ML-r2SCAN predicts that SrZnSb in P6_3/mmc has a vibrational free energy F_vib at T = 600 K of -214 meV atom⁻¹.
ML-r2SCAN gives BiNbO4 in C2 a vibrational free energy F_vib at T = 600 K of -77 meV atom⁻¹.
ML-r2SCAN predicts that Au8Ga2Sn in C2/m has a vibrational free energy F_vib at T = 600 K of -265 meV atom⁻¹.
ML-r2SCAN gives Sc4Ti21Al4In in P4/nmm a vibrational free energy F_vib at T = 600 K of -124 meV atom⁻¹.
ML-r2SCAN+rVV10 gives BaAg2SiSe3S in P1 a vibrational free energy F_vib at T = 600 K of -200 meV atom⁻¹.
ML-r2SCAN+rVV10 predicts that Rb4LaAc3S8 in R-3m has a vibrational free energy F_vib at T = 600 K of -192 meV atom⁻¹.
ML-r2SCAN+U+rVV10 predicts that Mn(Sb2PO4)2(SbPO4)2 in P2_1/c has a vibrational free energy F_vib at T = 600 K of -49 meV atom⁻¹.
ML-r2SCAN predicts that Sr6Y3Ga5Hg3S21 in Cm has a vibrational free energy F_vib at T = 600 K of -156 meV atom⁻¹.
ML-r2SCAN+rVV10 predicts that BeZnTe2 in I-42d has a vibrational free energy F_vib at T = 600 K of -150 meV atom⁻¹.
ML-r2SCAN predicts that Rb6TeO6 in P42_12 has a vibrational free energy F_vib at T = 600 K of -145 meV atom⁻¹.
ML-r2SCAN predicts that GaBSb in Pbca has a vibrational free energy F_vib at T = 600 K of -103 meV atom⁻¹.
ML-r2SCAN+rVV10 gives copper barium tin sulfide in P3_121 a vibrational free energy F_vib at T = 600 K of -161 meV atom⁻¹.
ML-r2SCAN gives CaMg2Ge3O9 in P-1 a vibrational free energy F_vib at T = 600 K of -27 meV atom⁻¹.
ML-r2SCAN predicts that SrMg2O3 in Immm has a vibrational free energy F_vib at T = 600 K of -45 meV atom⁻¹.
ML-r2SCAN gives PbSiC2 in Pna21 a vibrational free energy F_vib at T = 600 K of -18 meV atom⁻¹.
ML-r2SCAN predicts that Ga3BC3 in P63cm has a vibrational free energy F_vib at T = 600 K of -12 meV atom⁻¹.